Estimated by a model fitted to DFT

ML-estimated hybrid DFT (HSE06) gives Mn<sub>i</sub> migration in HZO (HfZrO<sub>4</sub>) [Pc] (ordered ferroelectric, q = +3) a migration barrier of 2.09 eV.
ML-predicted DFT (r2SCAN) predicts that Pt migration by the interstitial mechanism in GaP [F-43m] (zinc-blende, charge +1) has a migration barrier of 0.52 eV.
ML-predicted hybrid DFT (HSE06) predicts that chlorine incorporated on the oxygen sublattice complexed with the tin vacancy in cassiterite (tin dioxide) has a pair binding energy (positive means attraction) for Cl<sub>O</sub>[2+] + V<sub>Sn</sub>[0] → (Cl<sub>O</sub>–V<sub>Sn</sub>)[2+] of 3.19 eV.
ML-predicted hybrid DFT (HSE06) predicts that silicon incorporated on the gallium sublattice complexed with potassium at an interstitial site in beta-gallium oxide has a pair binding energy (positive means attraction) for neutral pair from neutral constituents of -0.36 eV.
ML-DFT (r2SCAN) gives Mn migration by the interstitial mechanism in GaN [P63mc] (wurtzite, charge +3) a migration barrier of 1.38 eV.
ML-estimated hybrid DFT (HSE06) predicts that bromine incorporated on the oxygen sublattice complexed with chromium at an interstitial site in ferroelectric orthorhombic hafnium oxide (remark: shallow levels aren't counted) has a (4+/3+) transition level above the valence band of 1.89 eV.
surrogate hybrid DFT (HSE06) gives phosphorus incorporated on the oxygen sublattice complexed with selenium incorporated on the oxygen sublattice in rutile titanium dioxide [P4<sub>2</sub>/mnm] a pair binding energy (positive means attraction) for neutral pair from neutral constituents of 0.27 eV.
ML-estimated hybrid DFT (HSE06) gives rhenium incorporated on the zirconium sublattice complexed with silicon incorporated on the zirconium sublattice in monoclinic zirconia (remark: shallow levels aren't counted) a (2−/3−) triple acceptor level below the conduction band of 0.11 eV.
estimated hybrid DFT (HSE06) predicts that tungsten incorporated on the silicon sublattice complexed with the silicon vacancy in sinoite (disilicon dinitride oxide) has a pair binding energy (positive means attraction) for Fermi level in the middle of the gap of 2.89 eV.
surrogate hybrid DFT (HSE06) gives antisite carbon on the silicon sublattice complexed with manganese at an interstitial site in 3C-silicon carbide a pair binding energy (positive means attraction) for C<sub>Si</sub>[0] + Mn<sub>i</sub>[2+] → (C<sub>Si</sub>–Mn<sub>i</sub>)[2+] of 1.89 eV.
surrogate hybrid DFT (HSE06) predicts that boron incorporated on the aluminum sublattice complexed with oxygen at an interstitial site in wurtzite aluminum nitride [P6<sub>3</sub>mc] has a pair binding energy (positive means attraction) for B<sub>Al</sub>[0] + O<sub>i</sub>[0] → (B<sub>Al</sub>–O<sub>i</sub>)[0] of 0.98 eV.
ML-predicted DFT (r2SCAN) gives Nb<sub>i</sub> migration in boron nitride (BN) [F-43m] (zinc-blende, q = +3) a migration barrier of 2.09 eV.
estimated hybrid DFT (HSE06) predicts that scandium incorporated on the zinc sublattice complexed with lithium at an interstitial site in wurtzite zinc oxide has a pair binding energy (positive means attraction) for Sc<sub>Zn</sub>[1+] + Li<sub>i</sub>[1+] → (Sc<sub>Zn</sub>–Li<sub>i</sub>)[2+] of -0.5 eV.
ML-estimated hybrid DFT (HSE06) predicts that Ag<sub>i</sub> migration in alumina (Al<sub>2</sub>O<sub>3</sub>) [R-3c] (corundum, q = 0) has a migration barrier of 1.33 eV.
surrogate hybrid DFT (HSE06) gives As on In's site next to La on Ga's site in CuAu-I ordered InGaAs2 [P-4m2] (an ordered alloy) a pair binding energy (positive means attraction) for As<sub>In</sub>[2+] + La<sub>Ga</sub>[0] → (As<sub>In</sub>–La<sub>Ga</sub>)[2+] of 0.37 eV.
surrogate DFT (r2SCAN) predicts that Zr<sub>i</sub> migration in lanthanum oxide (La<sub>2</sub>O<sub>3</sub>) [P-3m1] (hexagonal, q = +2) has a migration barrier of 1.86 eV.
ML-predicted hybrid DFT (HSE06) gives substitutional fluorine complexed with substitutional nitrogen in alpha-germanium a pair binding energy (positive means attraction) for F<sub>Ge</sub>[1+] + N<sub>Ge</sub>[0] → (F<sub>Ge</sub>–N<sub>Ge</sub>)[1+] of 2.64 eV.
ML-estimated hybrid DFT (HSE06) gives lithium incorporated on the germanium sublattice complexed with lutetium incorporated on the germanium sublattice in quartz-type germanium dioxide (remark: shallow levels aren't counted) a (1−/2−) double acceptor level above the valence band of 3.14 eV.
surrogate hybrid DFT (HSE06) predicts that iron incorporated on the aluminum sublattice complexed with magnesium incorporated on the lanthanum sublattice in rhombohedral perovskite lanthanum aluminate (remark: shallow levels aren't counted) has a (1−/2−) double acceptor level above the valence band of 3.66 eV.
surrogate hybrid DFT (HSE06) gives As on Si's site next to interstitial Fe in diamond cubic Si [Fd-3m] (remark: shallow levels aren't counted) a (1+/0) donor level below the conduction band of 0.09 eV.
surrogate hybrid DFT (HSE06) gives Zr<sub>i</sub> migration in zinc sulfide (ZnS) [F-43m] (zinc-blende, q = +4) a migration barrier of 1.81 eV.
estimated hybrid DFT (HSE06) gives B on Ca's site next to interstitial H in CaF2 [Fm-3m] a pair binding energy (positive means attraction) for B<sub>Ca</sub>[1+] + H<sub>i</sub>[1+] → (B<sub>Ca</sub>–H<sub>i</sub>)[2+] of 0.72 eV.
estimated hybrid DFT (HSE06) gives barium incorporated on the strontium sublattice complexed with cadmium incorporated on the titanium sublattice in tetragonal strontium titanate (remark: shallow levels aren't counted) a (0/2−) transition level above the valence band of 0.82 eV.
ML-predicted hybrid DFT (HSE06) predicts that carbon incorporated on the silicon sublattice complexed with rhenium incorporated on the silicon sublattice in beta-silicon nitride has a pair binding energy (positive means attraction) for Fermi level in the middle of the gap of 0.85 eV.
ML-estimated DFT (r2SCAN) gives As<sub>i</sub> migration in hafnium silicate (HfSiO<sub>4</sub>) [I4<sub>1</sub>/amd] (zircon-type, q = +1) a migration barrier of 0.69 eV.
ML-hybrid DFT (HSE06) gives sulfur incorporated on the oxygen sublattice complexed with lithium at an interstitial site in magnesium oxide (MgO) [Fm-3m] a pair binding energy (positive means attraction) for S<sub>O</sub>[0] + Li<sub>i</sub>[1+] → (S<sub>O</sub>–Li<sub>i</sub>)[1+] of 0.11 eV.
estimated hybrid DFT (HSE06) gives beryllium incorporated on the silicon sublattice complexed with nitrogen incorporated on the silicon sublattice in zinc blende SiGe (ordered alloy) a pair binding energy (positive means attraction) for neutral pair from neutral constituents of 1.11 eV.
ML-predicted hybrid DFT (HSE06) gives nitrogen incorporated on the tellurium sublattice complexed with oxygen incorporated on the tellurium sublattice in zinc blende cadmium telluride [F-43m] a pair binding energy (positive means attraction) for N<sub>Te</sub>[1−] + O<sub>Te</sub>[0] → (N<sub>Te</sub>–O<sub>Te</sub>)[1−] of 0.05 eV.
estimated hybrid DFT (HSE06) predicts that Ni<sub>i</sub> migration in carbon (C) [Fd-3m] (diamond-cubic, q = +1) has a migration barrier of 0.49 eV.
ML-estimated DFT (r2SCAN) gives diffusion of nitrogen-site titanium via nitrogen vacancies in tantalum nitride (TaN) [P-6m2] (WC-type) a migration barrier of 4.68 eV.
surrogate hybrid DFT (HSE06) gives barium incorporated on the tungsten sublattice complexed with lithium incorporated on the tungsten sublattice in 2H-tungsten diselenide [P6<sub>3</sub>/mmc] (remark: shallow levels aren't counted) a (1−/2−) double acceptor level above the valence band of 1.09 eV.
ML-hybrid DFT (HSE06) gives bromine incorporated on the oxygen sublattice complexed with silicon incorporated on the indium sublattice in bixbyite indium oxide [Ia-3] (remark: shallow levels aren't counted) a (4+/2+) transition level above the valence band of 0.29 eV.